{"compound": "ZrV3C2As2", "space_group": "P3m1, no. 156", "method": "ML-r²SCAN", "absorptive part of the interband relative permittivity at 0.75 eV": 48.0}
{"compound": "barium magnesium gold boride Ba2MgAu3B4", "space_group": "P-4m2, no. 115", "method": "ML-r²SCAN", "absorptive part of the interband relative permittivity at 0.75 eV": 28.9}
{"compound": "lanthanum gold germanide La2AuGe", "space_group": "Cmcm, no. 63", "method": "ML-r²SCAN+rVV10", "absorptive part of the interband relative permittivity at 0.75 eV": 28.2}
{"compound": "Zn8Si2B", "space_group": "C2/m, no. 12", "method": "ML-r²SCAN", "absorptive part of the interband relative permittivity at 0.75 eV": 41.1}
{"compound": "zirconium platinum silicide Zr5Pt6Si", "space_group": "Immm, no. 71", "method": "ML-r²SCAN", "absorptive part of the interband relative permittivity at 0.75 eV": 51.2}
{"compound": "titanium tantalum aluminum carbide TiTaAlC", "space_group": "P-3m1, no. 164", "method": "ML-r²SCAN", "absorptive part of the interband relative permittivity at 0.75 eV": 37.0}
{"compound": "BaLa2Be12Zn2Au", "space_group": "P-3m1", "method": "ML-r²SCAN", "absorptive part of the interband relative permittivity at 0.75 eV": 48.2}
{"compound": "barium iridium arsenide BaIrAs", "space_group": "I4_1md, no. 109", "method": "ML-r²SCAN+rVV10", "absorptive part of the interband relative permittivity at 0.75 eV": 26.5}
{"compound": "WReCo2", "space_group": "P-6m2", "method": "ML-r²SCAN", "absorptive part of the interband relative permittivity at 0.75 eV": 56}
{"compound": "Ca2Nb3PPd3", "space_group": "C2/m, no. 12", "method": "ML-r²SCAN", "absorptive part of the interband relative permittivity at 0.75 eV": 39.9}
{"compound": "InS2Bi", "space_group": "P4/mmm", "method": "ML-r²SCAN+rVV10", "absorptive part of the interband relative permittivity at 0.75 eV": 9.2}
{"compound": "Y4GeRh2N2", "space_group": "P4_2mc, no. 105", "method": "ML-r²SCAN", "absorptive part of the interband relative permittivity at 0.75 eV": 23.9}
{"compound": "Ta3SbSe8", "space_group": "P63mc", "method": "ML-r²SCAN", "absorptive part of the interband relative permittivity at 0.75 eV": 15.3}
{"compound": "Ca-Ag-Zn-Sn compound Ca2Ag4Zn3Sn", "space_group": "P-4m2, no. 115", "method": "ML-r²SCAN", "absorptive part of the interband relative permittivity at 0.75 eV": 61}
{"compound": "Be4ZnGe7Pd12", "space_group": "Amm2, no. 38", "method": "ML-r²SCAN", "absorptive part of the interband relative permittivity at 0.75 eV": 43.3}
{"compound": "Nb-Cu-In compound NbCu4In", "space_group": "F-43m, no. 216", "method": "ML-r²SCAN", "absorptive part of the interband relative permittivity at 0.75 eV": 47.4}
{"compound": "americium indium oxide Am3InO", "space_group": "P6_3/mmc, no. 194", "method": "ML-r²SCAN", "absorptive part of the interband relative permittivity at 0.75 eV": 33.8}
{"compound": "Sr-In-Ga compound SrInGa3", "space_group": "Cmcm, no. 63", "method": "ML-r²SCAN", "absorptive part of the interband relative permittivity at 0.75 eV": 30.4}
{"compound": "Mg5IIn4", "space_group": "P2/m, no. 10", "method": "ML-r²SCAN", "absorptive part of the interband relative permittivity at 0.75 eV": 63}
{"compound": "Y6Sn2PBi3", "space_group": "P4/mmm, no. 123", "method": "ML-r²SCAN+rVV10", "absorptive part of the interband relative permittivity at 0.75 eV": 15.9}
{"compound": "BaRh2GeBi", "space_group": "P2_1/m, no. 11", "method": "ML-r²SCAN", "absorptive part of the interband relative permittivity at 0.75 eV": 43.0}
{"compound": "Pt-Cu-Al compound Pt4Cu4Al", "space_group": "R3m, no. 160", "method": "ML-r²SCAN", "absorptive part of the interband relative permittivity at 0.75 eV": 45.6}
{"compound": "Ti-Ag-Pt-Cu compound TiAgPtCu", "space_group": "I-4m2, no. 119", "method": "ML-r²SCAN", "absorptive part of the interband relative permittivity at 0.75 eV": 39.9}
{"compound": "Sc-Cu-Al compound Sc3Cu2Al9", "space_group": "Immm, no. 71", "method": "ML-r²SCAN", "absorptive part of the interband relative permittivity at 0.75 eV": 46.7}
{"compound": "TaAlCrGa8Ir", "space_group": "Cmcm, no. 63", "method": "ML-r²SCAN", "absorptive part of the interband relative permittivity at 0.75 eV": 28.4}
{"compound": "magnesium copper nitride Mg2CuN", "space_group": "Cmcm, no. 63", "method": "ML-r²SCAN", "absorptive part of the interband relative permittivity at 0.75 eV": 12.1}
{"compound": "Sc-Ru-Ti compound ScRuTi2", "space_group": "R3m, no. 160", "method": "ML-r²SCAN", "absorptive part of the interband relative permittivity at 0.75 eV": 42.5}
{"compound": "Na7Si4Tc3Rh6Pb3", "space_group": "P-6m2, no. 187", "method": "ML-r²SCAN", "absorptive part of the interband relative permittivity at 0.75 eV": 29.7}
{"compound": "Y-Ni-Ga compound Y3Ni2Ga4", "space_group": "C2/m, no. 12", "method": "ML-r²SCAN", "absorptive part of the interband relative permittivity at 0.75 eV": 46.1}
{"compound": "Sr-Au-In compound Sr2Au2In3", "space_group": "C2/m, no. 12", "method": "ML-r²SCAN", "absorptive part of the interband relative permittivity at 0.75 eV": 51.1}
{"compound": "Hg-Mg-Al compound HgMgAl", "space_group": "P-62m, no. 189", "method": "ML-r²SCAN", "absorptive part of the interband relative permittivity at 0.75 eV": 60}
{"compound": "Ni-Pd compound NiPd2", "space_group": "Immm, no. 71", "method": "ML-r²SCAN", "absorptive part of the interband relative permittivity at 0.75 eV": 51.2}